ML estimates for possibly hypothetical materials (not simulated directly):

| Compound | Method | Remark | Formation energy [eV per atom] |
|---|---|---|---|
| amorphous 29Al2O3–38.7SiO2–32.3WO3 (mol%) | ML-r²SCAN+rVV10 | a learned potential made the glass | -2.77 |